{"formula": "GdB6 in contact with AlGaN2(0001)", "xc": "ML-r2SCAN with HSE06 band edges", "remark": "this method failed a lab check; 4f levels left out", "electron barrier [eV]": 0.60}